Calculated results with some random noise added

| compound | symmetry | case | functional | remark | result |
|---|---|---|---|---|---|
| monoclinic HfO2 | P2_1/c, no. 14 | (La_Hf–Sc_Hf) defect complex | approximate HSE06 hybrid DFT | - | complex binding energy (isolated defects minus complex) for E_F at midgap -0.19 eV |
| 4H-SiC | P63mc | B on Si's site next to a vacancy of Si | approximate HSE06 hybrid DFT | B_Si–v_Si can rearrange into a lower defect | ε(−1/−2) − E_v 1.82 eV |